Estimates for ideal, clean interfaces

## CdTe(110) [F-43m]/MnF2(100) [P42/mnm] interface
estimated r²SCAN+rVV10 results
work of separation W_sep: 0.4 J/m2

## SnO2(100) covered by Sn(100)
estimated r²SCAN+rVV10 results
remark: this method failed a lab check: a work of adhesion's change between two substrates
work of separation W_sep: 0.9 J/m2

## LiCl(100) [Fm-3m]/Sr3Ti2O7(001) [I4/mmm] interface
estimated r²SCAN+rVV10 results
work of separation W_sep: 0.5 J/m2

## Co3O4(100) [Fd-3m]/ZnSe(100) [F-43m] interface
estimated r²SCAN+rVV10 results
work of separation W_sep: 1.7 J/m2